Machine-learning estimates, not calculations

At the ML-predicted r2SCAN+rVV10 level, hexagonal Ta5N6 (0001) deposited on cubic BaNbO3 (111) shows a W_sep of 1.97 J m⁻². At the ML-predicted r2SCAN+rVV10 level, cubic Li (110) deposited on orthorhombic ZrO2 (100) (remark: this method failed a lab check: work of separation) shows a W_sep of 1.48 J m⁻². At the ML-predicted r2SCAN+rVV10 level, cubic Pt (111) deposited on tetragonal Bi2O2Te (112) (remark: this method failed a lab check: work of separation) shows a W_sep of 1.74 J m⁻². At the ML-predicted r2SCAN+rVV10 level, Ca(111) on HfSi2(101) (C49 structure) (remark: this method has passed no lab check, and failed one on pairs that react) shows a W_sep of 2.01 J m⁻². At the ML-predicted r2SCAN+rVV10 level, orthorhombic NiB (111) deposited on tetragonal Cr5B3 (112) shows a W_sep of 4.96 J m⁻². According to ML-predicted r2SCAN+rVV10, cubic TiN (100) deposited on orthorhombic AuSn4 (010) has a W_sep of 0.88 J m⁻². According to ML-predicted r2SCAN+rVV10, cubic RuSe2 (100) deposited on cubic Li2S (110) has a W_sep of 0.55 J m⁻². At the ML-predicted r2SCAN+rVV10 level, cubic Pt (100) deposited on hexagonal CuS (0001) shows a W_sep of 2.63 J m⁻². According to ML-predicted r2SCAN+rVV10, tetragonal TaAs (001) deposited on cubic KTaO3 (100) (remark: this method failed a lab check: work of separation) has a W_sep of 0.44 J m⁻². According to ML-predicted r2SCAN+rVV10, Fd-3m YNi2(111) on P3112 V6C5(0001) has a W_sep of 4.25 J m⁻². According to ML-predicted r2SCAN+rVV10, I-4 ZnGa2S4(100) on Fm-3m SrO(100) has a W_sep of 0.37 J m⁻². According to ML-predicted r2SCAN+rVV10, tetragonal RbAlF4 (111) deposited on tetragonal Ba2ZrS4 (001) has a W_sep of 0.46 J m⁻². According to ML-predicted r2SCAN+rVV10, hexagonal ZrNi3 (10-11) deposited on cubic YbIn (100) has a W_sep of 3.5 J m⁻². According to ML-predicted r2SCAN+rVV10, tetragonal TaAs (001) deposited on orthorhombic Nb2C (100) has a W_sep of 3.6 J m⁻². According to ML-predicted r2SCAN+rVV10, Cmcm CaAg(001) on Pm-3n Mo3Ga(110) has a W_sep of 2.41 J m⁻². At the ML-predicted r2SCAN+rVV10 level, hexagonal Os (0001) deposited on hexagonal CuI (0001)B (remark: this method failed a lab check: work of separation) shows a W_sep of 1.68 J m⁻². At the ML-predicted r2SCAN+rVV10 level, hexagonal Ta2GaC (0001) deposited on orthorhombic HfSi2 (010) shows a W_sep of 5.15 J m⁻². At the ML-predicted r2SCAN+rVV10 level, P-43m Cu3TaSe4(110) on I-42d CuGaSe2(110) shows a W_sep of 0.65 J m⁻². At the ML-predicted r2SCAN+rVV10 level, cubic Pt (100) deposited on cubic Nb (111) shows a W_sep of 6.29 J m⁻². At the ML-predicted r2SCAN+rVV10 level, hexagonal RhTe (10-10) deposited on rhombohedral PtTe (0001) shows a W_sep of 0.44 J m⁻². At the ML-predicted r2SCAN+rVV10 level, tetragonal Mo2N (100) deposited on tetragonal Co2B (101) shows a W_sep of 3.91 J m⁻². At the ML-predicted r2SCAN+rVV10 level, the Li2SiO3 (100)–Ru (0001) interface (remark: this method failed a lab check: a work of adhesion's change between two substrates) shows a W_sep of 0.71 J m⁻². According to ML-predicted r2SCAN+rVV10, cubic Ba2MgWO6 (100) deposited on cubic ZnGa2O4 (100) has a W_sep of 1.96 J m⁻². According to ML-predicted r2SCAN+rVV10, the N-terminated Ta2N (0001)–Re (0001) interface (remark: this method has passed no lab check, and failed one on pairs that react) has a W_sep of 3.58 J m⁻². At the ML-predicted r2SCAN+rVV10 level, rhombohedral ZrCl2 (0001) deposited on cubic NaBr (100) shows a W_sep of 0.17 J m⁻². At the ML-predicted r2SCAN+rVV10 level, the LaInO3 (010)–Ce (111) interface (remark: this method failed a lab check: a work of adhesion's change between two substrates) shows a W_sep of 3.84 J m⁻². According to ML-predicted r2SCAN+rVV10, the LaOBr (001)–Ce (001) interface (remark: this method failed a lab check: a work of adhesion's change between two substrates) has a W_sep of 0.74 J m⁻². At the ML-predicted r2SCAN+rVV10 level, hexagonal BaNiO3 (11-20) deposited on rhombohedral KNdTe2 (10-14) shows a W_sep of 1.35 J m⁻². According to ML-predicted r2SCAN+rVV10, Pm-3m YMg(110) on I-42d CuAlS2(101) (remark: this method failed a lab check: work of separation) has a W_sep of 1.88 J m⁻². According to ML-predicted r2SCAN+rVV10, hexagonal TaB2 (0001) deposited on cubic HfRu (100) has a W_sep of 5.62 J m⁻². At the ML-predicted r2SCAN+rVV10 level, P6/mmm YCo5(10-10) on R-3 CaPdF6(01-12) (remark: this method failed a lab check: work of separation) shows a W_sep of 5.3 J m⁻². At the ML-predicted r2SCAN+rVV10 level, tetragonal TiAl (001) deposited on cubic InAs (110) (remark: this method failed a lab check: work of separation) shows a W_sep of 2.79 J m⁻².